# ML estimates for materials that may not exist

tetragonal YFeSiN [P4/nmm]
functional: ML-DFT (r2SCAN)
DOS at EF: 0.270 per eV per atom

monoclinic Al8Zn4Si9Ni2Pt [Cm]
functional: ML-DFT (r2SCAN)
DOS at EF: 0.222 per eV per atom